Surrogate-model predictions

| Formula | Method | Remark | Ideal work of separation [J/m^2] |
|---|---|---|---|
| P21/c TaON(100)/Fm-3m CdF2(110) stack | ML-estimated r²SCAN+rVV10 | - | 1.36 |
| Pmmn RuB2(100)/P63/mcm Zr5Al3C(10-11) stack | ML-estimated r²SCAN+rVV10 | - | 4.19 |
| Immm V3B4(001)/P-421m BaTe3(100) stack | ML-estimated r²SCAN+rVV10 | this method failed a lab check: work of separation | 2.68 |
| P-6m2 MoC(10-11)/Fm-3m Ir(100) stack | ML-estimated r²SCAN+rVV10 | - | 5.54 |
| P6/mmm MgB2(10-11)/P-3m1 La2O3(01-11) stack | ML-estimated r²SCAN+rVV10 | this method failed a lab check: work of separation | 1.29 |
| Fm-3m Al(110)/Pm-3m ThTe(100) stack | ML-estimated r²SCAN+rVV10 | - | 2.67 |
| C2/m TiO(001)/P-3m1 CaMg2Sb2(0001) stack | ML-estimated r²SCAN+rVV10 | this method failed a lab check: work of separation | 1.16 |
| I41/a HfGeO4(001) on I-42m Cu2ZnGeS4(001) | ML-estimated r²SCAN+rVV10 | - | 0.41 |
| P-3m1 NiTe2(0001)/Pnma GdAlO3(110) stack | ML-estimated r²SCAN+rVV10 | this method failed a lab check: work of separation | 0.36 |
| I41/a SrWO4(101) on P63mc CdS(10-10) | ML-estimated r²SCAN+rVV10 | - | 0.63 |
| P21/c Co2Al9(101) on P6/mmm ThIr5(10-10) | ML-estimated r²SCAN+rVV10 | - | 4.37 |
| I4/mcm Hf2Si(211)/Fm-3m CdO(100) stack | ML-estimated r²SCAN+rVV10 | this method failed a lab check: work of separation | 3.1 |
| Pm-3m NbIr3(100)/P-4m2 Si3Ge(110) [diamond structure (100)] stack | ML-estimated r²SCAN+rVV10 | this method failed a lab check: work of separation | 4.55 |
| I41md NbP(101)/Pm-3m TmTl(110) stack | ML-estimated r²SCAN+rVV10 | - | 2.75 |
| Fm-3m HgF2(100)/Pnma Sb2Se3(100) stack | ML-estimated r²SCAN+rVV10 | - | 0.93 |
| Pnma LaGaO3(100)/Fm-3m Na2O(110) stack | ML-estimated r²SCAN+rVV10 | - | 1.66 |